Surrogate-model predictions for possibly hypothetical materials (not simulated directly):

Q: What does ML-r2SCAN meta-GGA give for LaO6SnTa (P312, trigonal)?
A: The bulk modulus is 143 GPa.